# Approximate values from a learned model (not first-principles results)

[ML-r2SCAN] InB4O7 (space group Pmn21): ΔH_f = -2.35 eV atom⁻¹